AgBiPbSe4 (Imma) by ML-r²SCAN+rVV10 -> states at Fermi level with spin-orbit coupling 0.207 per eV per atom
Sc3NbTe24W12 (Pmmm) by ML-r²SCAN+rVV10 -> states at Fermi level with spin-orbit coupling 0.253 per eV per atom